| Compound | Functional | Remark | Total dielectric constant (electronic + ionic) |
|---|---|---|---|
| a-WO3-ZnO-Ga2O3 (molar ratio 64.2:32.1:3.6) | ML-DFT (r2SCAN) | a learned potential made the glass | 10 |
| a-Ta36N35Nb29 (mass density 2.742 g cm⁻³) | ML-DFT (r2SCAN) | a learned potential made the glass | 18 |
| a-Al2O3-HfO2-ZrO2 (molar ratio 46:35:19) | ML-DFT (r2SCAN) | a learned potential made the glass | 13 |
| amorphous Ta34B31P26Ti9 oxide | ML-DFT (r2SCAN) | a learned potential made the glass | 9 |
| a-Si0.54W0.27B0.19O0.95N0.81 | ML-DFT (r2SCAN) | a learned potential made the glass | 8 |
| a-S79Si14As7 | ML-DFT (r2SCAN) | a learned potential made the glass | 5.1 |
| amorphous Si68N18Ni7O7 at 2.140 g/cm³ | ML-DFT (r2SCAN) | a learned potential made the glass | 13 |
| a-Se40Bi33As27 | ML-DFT (r2SCAN) | a learned potential made the glass | 26 |
| a-ZrO2-PbO-HfO2 (molar ratio 62:30:8) | ML-DFT (r2SCAN) | a learned potential made the glass | 23 |
| a-Y0.62Hf0.38O1.29N0.26 | ML-DFT (r2SCAN) | a learned potential made the glass | 20 |
| amorphous Si69P21Lu7Cu3 oxide | ML-DFT (r2SCAN) | a learned potential made the glass | 4.5 |
| amorphous Ge31As10Se59 | ML-DFT (r2SCAN) | a learned potential made the glass | 11 |
| a-Al2O3-SrO (molar ratio 61.3:38.7) | ML-DFT (r2SCAN) | a learned potential made the glass | 9 |
| a-Se50Ge29Te21 | ML-DFT (r2SCAN) | a learned potential made the glass | 11 |
| amorphous Si82Ge15Zn3 oxide | ML-DFT (r2SCAN) | a learned potential made the glass | 4.2 |
| amorphous Al53Hf27Si20 oxynitride with 12% N | ML-DFT (r2SCAN) | a learned potential made the glass | 11 |
| amorphous Ta52Nb48 oxide | ML-DFT (r2SCAN) | a learned potential made the glass | 21 |
| a-Si61C30Co9 (mass density 2.448 g cm⁻³) | ML-DFT (r2SCAN) | a learned potential made the glass | 16 |
| a-Si0.6Ca0.29B0.11O1.42N0.16 | ML-DFT (r2SCAN) | a learned potential made the glass | 7.1 |
| a-Si0.86Y0.14O0.77N0.77 | ML-DFT (r2SCAN) | a learned potential made the glass | 8 |
| amorphous Al64Si36 oxynitride with 17% N | ML-DFT (r2SCAN) | a learned potential made the glass | 8 |
| amorphous Hf53La26Ni11Ti10 oxide | ML-DFT (r2SCAN) | a learned potential made the glass | 21 |
| a-Sn0.53La0.47O1.07N0.46 | ML-DFT (r2SCAN) | a learned potential made the glass | 22 |
| a-B2O3-SiO2-La2O3 (molar ratio 28.1:51.9:20) | ML-DFT (r2SCAN) | a learned potential made the glass | 9 |
| a-Si0.81Ca0.19O0.49N0.88 | ML-DFT (r2SCAN) | a learned potential made the glass | 9 |
| a-Al2O3-GeO2-Y2O3-TiO2 (molar ratio 28.7:41.2:18.4:11.8) | ML-DFT (r2SCAN) | a learned potential made the glass | 12 |
| a-Y2O3-Ta2O5-TiO2 (molar ratio 70.4:14.8:14.8) | ML-DFT (r2SCAN) | a learned potential made the glass | 20 |
| a-S39Sn36Se25 | ML-DFT (r2SCAN) | a learned potential made the glass | 20 |
| a-Si0.41Al0.3Ca0.17B0.12ON0.41 | ML-DFT (r2SCAN) | a learned potential made the glass | 8 |
| a-Y47Se28Te25 | ML-DFT (r2SCAN) | a learned potential made the glass | 19 |
| amorphous Pt49Ga38Zr13 oxide | ML-DFT (r2SCAN) | a learned potential made the glass | 14 |
| amorphous Al44In37Sn19 oxide | ML-DFT (r2SCAN) | a learned potential made the glass | 13 |